{"compound": "Hf2Zr4Al3In3(011) surface", "space_group": "P1, No. 1", "method": "ML-DFT (r2SCAN)", "work function [eV]": 4.03}
{"compound": "FeSc2Se4(001) surface", "space_group": "C2/m, No. 12", "method": "ML-DFT (r2SCAN)", "ionization energy [eV]": 5.05}
{"compound": "Hf12TlZn2Pb", "space_group": "Cm, No. 8", "method": "ML-DFT (r2SCAN)", "shear modulus [GPa]": 54}
{"compound": "Ca2ZnN2(110)/KBr(100) heterostructure", "method": "ML-r2SCAN+rVV10 with HSE06 band edges", "valence offset (film less substrate) [eV]": 3.04}
{"compound": "PdSrGe2", "space_group": "Pnma, No. 62", "method": "ML-r2SCAN, from the Fermi surface", "mean plasma frequency [eV]": 2.87}
{"compound": "β-Al0.75In0.5Ga0.75O3/β-AlGaO3 on β-Al1.5Ga0.5O3(010)", "method": "an ML model of a dielectric-dependent hybrid with spin–orbit coupling", "remark": "this method failed a lab check", "electron barrier from the first layer into the second [eV]": 1.37}
{"compound": "CuPbO2", "space_group": "P3121", "method": "ML-DFT (r2SCAN)", "shear modulus [GPa]": 25.6}
{"compound": "NbMn2Al5", "space_group": "Pmm2, No. 25", "method": "ML-DFT (r2SCAN)", "shear modulus [GPa]": 82}
{"compound": "body-centered tetragonal In", "system": "dilute La solute", "method": "ML-DFT (r2SCAN)", "heat of solution from its element [eV]": -1.88}
{"compound": "1L ZrS3 supported on Sb(0001)", "method": "ML-r2SCAN+rVV10", "unrelaxed work of separation [J/m²]": 0.28}
{"compound": "non-crystalline Al0.52Ti0.36Ta0.12O1.8", "method": "ML-r2SCAN with HSE06's shift", "remark": "a learned potential made the glass; this method failed a lab check", "estimated Tauc gap [eV]": 4.28}
{"compound": "Al3Bi6Mo3O19", "space_group": "Aem2, No. 39", "method": "ML-DFT (r2SCAN)", "electronic permittivity by r2SCAN": 7.07}
{"compound": "PaO(BO3)", "space_group": "Amm2, No. 38", "method": "ML-r2SCAN+rVV10", "remark": "without LO-TO splitting", "top optical phonon [cm-1]": 1327}
{"compound": "CaF2(111) on CuAlS2(101)", "method": "ML-r2SCAN+rVV10", "remark": "this method failed a lab check", "work of separation [J/m²]": 0.75}
{"compound": "IrAsO4", "space_group": "I4_1md, No. 109", "system": "neutral As vacancy defect (Vac_{As}), μ_As at the As-rich limit", "method": "ML-DFT (r2SCAN)", "defect formation energy [eV]": 2.47}
{"compound": "V3Cr", "space_group": "Pm-3n", "system": "(210) surface", "method": "ML-DFT (r2SCAN)", "work function [eV]": 4.16}
{"compound": "amorphous SiO2/HfO2 interface modified by an oxide layer of 50 at.% V and 50 at.% Mg on a cation basis", "method": "ML-DFT (r2SCAN)", "remark": "a learned potential made the glass; this method failed a lab check; the HfO2 is largely crystalline", "threshold shift [V]": -0.206}
{"compound": "monolayer GaSe on TiN(100)", "method": "ML-r2SCAN+rVV10 with HSE06 band edges", "remark": "this method failed a lab check", "electron barrier [eV]": 0.26}
{"compound": "AsSbTe(110) surface", "space_group": "P2_13, No. 198", "method": "ML-r2SCAN+rVV10", "ionization energy [eV]": 4.81}
{"compound": "GeF4", "space_group": "Fdd2, No. 43", "method": "ML-DFT (r2SCAN)", "shear modulus [GPa]": 7.5}
{"compound": "Sc4Si2Mo15Rh3", "space_group": "P21/m", "method": "ML-DFT (r2SCAN)", "energy of formation [eV/atom]": -0.28}
{"compound": "Sc2NiB6", "space_group": "Pbam, No. 55", "method": "ML-DFT (r2SCAN)", "mean linear thermal expansion at 300 K [ppm/K]": 6.9}
{"compound": "rhombohedral GeTe(11-20)/cubic C(111) heterostructure, lattice match 4", "method": "ML-r2SCAN+rVV10 with HSE06 band edges", "valence offset (film less substrate) [eV]": 1.20}
{"compound": "Bi2Al4O9", "space_group": "P2_12_12, No. 18", "method": "ML-DFT (r2SCAN)", "static permittivity": 13.7}